compound & symmetry & theory & remark & estimated band gap [eV] \\
\hline
Ca1 Na9 O20 Rh1 Si6 & I4/mmm & ML-DFT-HSE06 & - & 2.37 \\
Ag1 Ge2 Li3 O8 Zn2 & P-4 & ML-DFT-HSE06 & - & 2.97 \\
Cs4Be3ZnAs4 & C2 & ML-DFT-HSE06 & - & 1.80 \\
F2 O1 Sn1 & P21/c & ML-DFT-HSE06 & - & 3.87 \\
Ga3 Ge2 O14 Sr3 V1 & P321 & ML-evGW0 & - & 5.32 \\
Li1 Mg1 N2 Y1 & P3m1 & ML-DFT-HSE06 & - & 3.23 \\
ZnCoSi2O6 & C2/c & ML-DFT-HSE06 & - & 4.49 \\
Hf1 In2 Se5 & Pnma & ML-PBE0 & - & 1.67 \\
B1 Ga2 O30 Rh9 Sr12 & P1 & ML-DFT-HSE06 & - & 2.63 \\
O4 Sr1 Tl2 & I4cm & ML-DFT-HSE06 & - & 1.11 \\
F6 Na1 Ra1 V1 & Cmmm & ML-DFT-HSE06 & - & 3.67 \\
Hg1 Mg1 S6 Zn4 & P-421m & ML-G0W0 with spin-orbit coupling & - & 3.04 \\
Al2 Li1 N4 V1 & C2221 & ML-G0W0 with spin-orbit coupling & - & 3.47 \\
Nb1 O6 Ra2 Tl1 & R-3 & ML-DFT-HSE06 & - & 3.56 \\
Er1 Na1 O8 S2 & P21212 & ML-DD-r²SCANH with spin-orbit coupling & 4f levels left out & 10.23 \\
B2 La2 Mg3 O12 Zn3 & P-1 & ML-DFT-HSE06 & - & 4.67 \\
Ba1 Ca1 Cu1 Te3 & Cmcm & ML-DFT-HSE06 & - & 0.00 \\
TeH6C14Se2S4 & P3 & ML-DFT-HSE06 & - & 1.43 \\
Cs28 Hg1 Ir7 P14 & R-3 & ML-DFT-HSE06 & - & 0.00 \\
Al3 Hg2 In1 Te12 Ti2 & P-1 & ML-DFT-HSE06 & - & 1.02 \\
C6H6N4O4 & P-1 & ML-GW (G0W0@r²SCAN) & - & 4.48 \\
CaTiV(PO4)3 & Cc & ML-DFT-HSE06 & - & 2.53 \\
Ag1 H1 Ra1 Te1 & P4/nmm & ML-DFT-HSE06 & - & 2.18 \\
B4 C16 N16 Th1 Zn1 & P-3m1 & ML-DFT-HSE06 & - & 1.60 \\